Output of a DFT surrogate (not calculations)

bilayer of ZnCu3F2(OH)6 / ML-r2SCAN+rVV10 (remark: this method failed a lab check) / separation work: 0.841 J m-2
bilayer of SrMgAs2Se6 / ML-r2SCAN+rVV10 (remark: this method failed a lab check) / separation work: 0.259 J m-2
bilayer of Lu2CCl2 / ML-r2SCAN+rVV10 (remark: this method failed a lab check) / separation work: 0.236 J m-2
bilayer of V2Se3 / ML-r2SCAN+rVV10 (remark: this method failed a lab check) / separation work: 0.344 J m-2